orthorhombic Ag3Sn(100)/tetragonal lanthanum oxytelluride (101) junction by ML-r2SCAN+rVV10 (remark: this method failed a lab check) => ideal work of separation 0.66 J/m²
cubic FeNi3(100)/tetragonal hafnium oxide (100) junction by ML-r2SCAN+rVV10 (remark: this method failed a lab check) => ideal work of separation 1.88 J/m²
cubic PdCu3(111)/hexagonal cadmium sulfide (0001)B junction, fit 4 by ML-r2SCAN+rVV10 (remark: this method failed a lab check) => ideal work of separation 1.48 J/m²
orthorhombic silver sulfate (001)/hexagonal molybdenum ditelluride (0001) junction by ML-r2SCAN+rVV10 (remark: this method failed a lab check) => ideal work of separation 0.46 J/m²
cubic lead sulfide (111)/tetragonal iron(II) fluoride (101) junction by ML-r2SCAN+rVV10 (remark: this method failed a lab check) => ideal work of separation 0.44 J/m²
trigonal magnesium iodide (0001)/rhombohedral bismuth telluride (0001) junction by ML-r2SCAN+rVV10 (remark: this method failed a lab check) => ideal work of separation 0.21 J/m²
bcc sodium(110)/tetragonal strontium peroxide (001) junction by ML-r2SCAN+rVV10 (remark: this method failed a lab check) => ideal work of separation 2.57 J/m²
antifluorite magnesium silicide (111)/cubic lead titanate (110) junction by ML-r2SCAN+rVV10 (remark: this method failed a lab check) => ideal work of separation 1.30 J/m²
fcc copper(111)/tetragonal InGaP2(112) [zincblende (110)] junction, fit 2 by ML-r2SCAN+rVV10 (remark: this method failed a lab check) => ideal work of separation 1.83 J/m²
Im-3m Ta(110) on P63/mmc Zr2InN(0001) by ML-r2SCAN+rVV10 (remark: this method failed a lab check) => ideal work of separation 4.53 J/m²
tetragonal pentatungsten trisilicide (110)/orthorhombic ruthenium diboride (001) junction, fit 2 by ML-r2SCAN+rVV10 (remark: this method failed a lab check) => ideal work of separation 4.77 J/m²
cubic indium arsenide (110)/thallium gallium telluride (110) [I4/mcm] junction, fit 2 by ML-r2SCAN+rVV10 (remark: this method failed a lab check) => ideal work of separation 0.33 J/m²
tetragonal TiAlN2(001) [rock salt (100)]/tetragonal hafnium oxide (100) junction, fit 3 by ML-r2SCAN+rVV10 (remark: this method failed a lab check) => ideal work of separation 1.89 J/m²
hexagonal dysprosium(10-10)/tetragonal zinc germanium phosphide (110) junction by ML-r2SCAN+rVV10 (remark: this method failed a lab check) => ideal work of separation 2.86 J/m²
tetragonal germanium dioxide (100)/orthorhombic antiperovskite Sr3SiO(100) junction by ML-r2SCAN+rVV10 (remark: this method failed a lab check) => ideal work of separation 1.36 J/m²
α-BiTaO4(010)/hexagonal barium nickelate (10-10) junction by ML-r2SCAN+rVV10 (remark: this method failed a lab check) => ideal work of separation 0.94 J/m²
chalcopyrite magnesium germanium arsenide (001)/orthorhombic silicon disulfide (010) junction by ML-r2SCAN+rVV10 (remark: this method failed a lab check) => ideal work of separation 0.19 J/m²
P2/c ScTaO4(010) on Fd-3m Ge(110), fit 3 by ML-r2SCAN+rVV10 (remark: this method failed a lab check) => ideal work of separation 0.63 J/m²
orthorhombic Pd7Se4(100)/cubic sodium chloride (110) junction, fit 2 by ML-r2SCAN+rVV10 (remark: this method failed a lab check) => ideal work of separation 0.68 J/m²
L12 VIr3(100)/cubic titanium carbide (100) junction, fit 2 by ML-r2SCAN+rVV10 (remark: this method failed a lab check) => ideal work of separation 4.09 J/m²
C40 niobium digermanide (10-10)/titanium disilicide (021) [Cmcm] junction by ML-r2SCAN+rVV10 (remark: this method failed a lab check) => ideal work of separation 2.61 J/m²
Fm-3m LaTe(100) on Fm-3m PbS(100), fit 2 by ML-r2SCAN+rVV10 (remark: this method failed a lab check) => ideal work of separation 0.87 J/m²
B2 TbMg(110)/orthorhombic AlInN2(010) [wurtzite (10-10)] junction by ML-r2SCAN+rVV10 (remark: this method failed a lab check) => ideal work of separation 2.92 J/m²
R-3m Bi4Se3(0001) on Pmc21 AlInN2(100) [wurtzite (11-20)] by ML-r2SCAN+rVV10 (remark: this method failed a lab check) => ideal work of separation 0.66 J/m²